Neural-network predictions for materials that may not exist:

[ML-r2SCAN] CaCu6Ni2Pt6Y3 [Fmmm]: plasma energy ħω_p = 3.36 eV
[ML-HSE06 with spin–orbit coupling] In0.1875Al0.125Ga0.6875As0.875P0.125/In0.5625Al0.4375As interface on a (110) Al0.4375Ga0.5625As0.625Sb0.375 substrate (remark: this method failed a lab check): band offset CBM(In0.5625Al0.4375As) − CBM(In0.1875Al0.125Ga0.6875As0.875P0.125) = 0.27 eV
[ML-r2SCAN] Hf2Ga/AlGaN2 (10-10): areal energy density of the interface = -0.68 J/m^2
[ML-HSE06] Cu2Ga2Ge4O13 [P21/m], (001) face, from the bulk band edges: ionization potential (IP) = 9.30 eV